# Predictions of a model fitted to DFT for materials that may not exist

intermetallic Y2Pd3Rh3 (Pmmm, No. 47) / ML-r²SCAN / ε2 at 0.5 eV excluding the intraband (Drude) term 41
lanthanum aluminum germanide La2AlGe2 (C2/m, No. 12) / ML-r²SCAN / ε2 at 0.5 eV excluding the intraband (Drude) term 39
intermetallic Hf3NiPd2Ga3 (P-62m, No. 189) / ML-r²SCAN / ε2 at 0.5 eV excluding the intraband (Drude) term 12
titanium lithium nitride TiLi3N4 (Pmm2, No. 25) / ML-r²SCAN / ε2 at 0.5 eV excluding the intraband (Drude) term 10
Ba2GeBiAs (P21/m) / ML-r2SCAN+rVV10 / ε2 at 0.5 eV excluding the intraband (Drude) term 8
intermetallic Pd4PtZn3 (Pmm2, No. 25) / ML-r²SCAN / ε2 at 0.5 eV excluding the intraband (Drude) term 56
intermetallic BaCa14In7Cu23 (P2/m, No. 10) / ML-r²SCAN / ε2 at 0.5 eV excluding the intraband (Drude) term 92
Ta2PdS5 (C2/m) / ML-r²SCAN / ε2 at 0.5 eV excluding the intraband (Drude) term 17
NiPt3Ge2 (Pmc21) / ML-r²SCAN / ε2 at 0.5 eV excluding the intraband (Drude) term 40
La2Pd4IrAs3 (P-4m2) / ML-r²SCAN / ε2 at 0.5 eV excluding the intraband (Drude) term 57
LaGa4Ag8B2Pt (R-3m) / ML-r²SCAN / ε2 at 0.5 eV excluding the intraband (Drude) term 90
strontium hafnium germanide Sr3Hf2Ge2 (Immm, No. 71) / ML-r²SCAN / ε2 at 0.5 eV excluding the intraband (Drude) term 17
intermetallic NiPd2Al3 (P4/mmm, No. 123) / ML-r²SCAN / ε2 at 0.5 eV excluding the intraband (Drude) term 21
intermetallic Sc4Ga10Co3Ni3 (R-3, No. 148) / ML-r²SCAN / ε2 at 0.5 eV excluding the intraband (Drude) term 61
Sr2Ca6IrRh (Fm-3m) / ML-r²SCAN / ε2 at 0.5 eV excluding the intraband (Drude) term 36
intermetallic YSr6Ag6 (Immm, No. 71) / ML-r²SCAN / ε2 at 0.5 eV excluding the intraband (Drude) term 82
Ga8Cr7Zn19AlMg42 (Pmm2, No. 25) / ML-r²SCAN / ε2 at 0.5 eV excluding the intraband (Drude) term 117
intermetallic VRhAl6 (P4/mmm, No. 123) / ML-r²SCAN / ε2 at 0.5 eV excluding the intraband (Drude) term 26
Y3PtGa3Sn2 (P-62m) / ML-r²SCAN / ε2 at 0.5 eV excluding the intraband (Drude) term 26
Nb5Ag5Pd2Au10 (I-4m2) / ML-r²SCAN / ε2 at 0.5 eV excluding the intraband (Drude) term 68
yttrium iridium gallium boride YIr2GaB (Cmcm, No. 63) / ML-r²SCAN / ε2 at 0.5 eV excluding the intraband (Drude) term 46
intermetallic Y2Pt9Ga (P4/mmm, No. 123) / ML-r²SCAN / ε2 at 0.5 eV excluding the intraband (Drude) term 44
V2Cu3TeIr2 (P4_332, No. 212) / ML-r²SCAN / ε2 at 0.5 eV excluding the intraband (Drude) term 50
intermetallic Y2NiAu8 (Immm, No. 71) / ML-r²SCAN / ε2 at 0.5 eV excluding the intraband (Drude) term 80